Surrogate-model predictions

With estimated r²SCAN+rVV10, we obtain for the Ta2O5(100)/Ba3P2O8(0001) interface an interface separation energy of 0.62 J/m2.
Calculations on the BaMoO3(100)/NdPt2(100) interface with estimated r²SCAN+rVV10 yield an interface separation energy of 2.57 J/m2.
With estimated r²SCAN+rVV10, we obtain for the CuGaO2(01-12)/MgO(100) interface an interface separation energy of 1.51 J/m2.
With estimated r²SCAN+rVV10, we obtain for the RbMnF3(100)/CaSe(100) interface an interface separation energy of 1.11 J/m2.
Calculations on the Ti4O5(100)/TaNi2(001) interface with estimated r²SCAN+rVV10 yield an interface separation energy of 3.11 J/m2.
Calculations on the NbSi2(10-10)/Al(110) interface with estimated r²SCAN+rVV10 yield an interface separation energy of 3.39 J/m2.
Calculations on the cubic GeTe(100)/KZnF3(100) interface with estimated r²SCAN+rVV10 yield an interface separation energy of 0.54 J/m2.
With estimated r²SCAN+rVV10, we obtain for Fm-3m Ag(100) on I-42d AgAlTe2(101) (remark: this method failed a lab check: work of separation) an interface separation energy of 1.1 J/m2.
With estimated r²SCAN+rVV10, we obtain for P63/mmc Os(0001) on P63/mmc Ta2AlC(0001) an interface separation energy of 6.22 J/m2.
With estimated r²SCAN+rVV10, we obtain for the Pd4S(001)/GeSb2Te4(0001) interface (remark: this method failed a lab check: work of separation) an interface separation energy of 1.81 J/m2.
Calculations on the Hf5Ge3(10-10)/FePt(100) interface with estimated r²SCAN+rVV10 yield an interface separation energy of 4.34 J/m2.
With estimated r²SCAN+rVV10, we obtain for the Lu(0001)/Mo3Te4(10-11) interface an interface separation energy of 2.38 J/m2.